Output of a DFT surrogate (not simulated directly):

Compound & Space group & System & Functional & Result \\
\hline
monoclinic C$_5$H$_5$BrCuClN$_2$ & #14 & - & ML-r²SCAN+rVV10 & electron effective mass m* 6 m₀ \\
cubic Pa$_{16}$SrBa$_7$N$_{32}$ & #227 & - & ML-DFT (r2SCAN) & ΔE$_f$ -1.7 eV per atom \\
orthorhombic CoNaK$_2$F$_6$ & #71 & - & ML-hybrid DFT (HSE06) & electronic dielectric constant 2.1 \\
rhombohedral ordered Ge$_{0.5}$Si$_{0.5}$P & #160 & (01-12)-oriented surface & ML-r²SCAN+rVV10 & ionization energy 5.3 eV \\